Estimates, from a fitted model

# ML-estimated band gap [eV]; ML-estimated melting point T_m [kelvins]; ML-estimated shear modulus [GPa]; ML-estimated thermal conductivity [W/(m K)]
La₁.₀₈Bi₀.₉₂S₃ | 1.0 1447 29.4 0.69
NaBPd2O3F2 | 2.0 1069 25.8 3.8
Cs₂Zn₀.₉Mn₀.₁SnSe₄ | 2.0 1060 9.7 0.65
P21/c SnOsSe3 | 0.63 1231 26.0 2.9
Rb₃AlTe₃ | 2.8 955 6.6 0.61
SbO₄ (No. 15) | 3.0 747 33.7 7.4
SiAg₂HgSb₄Se₁₀ | 1.2 815 13.0 0.39
Ho₃Hg₀.₅Si₀.₉₆Ge₀.₀₄S₇ | 2.6 1534 33.0 0.9